# Output of a DFT surrogate for possibly hypothetical materials (not calculations)

| Formula | Symmetry | System | Method | Surface energy per unit area [J/m^2] |
|---|---|---|---|---|
| Ba5Al2Se8 | Cmce, #64 | (110)-oriented surface | ML-r²SCAN+rVV10 | 0.57 |
| Cd3TeO2 | Cmc21, #36 | (001)-oriented surface | ML-r²SCAN+rVV10 | 0.57 |
| Fe2Pd9Te | P4/mmm, #123 | (201)-oriented surface | ML-r2SCAN | 1.39 |
| Nb2Ta2Al3 | P6/mmm | (10-10) surface | ML-r2SCAN | 2.24 |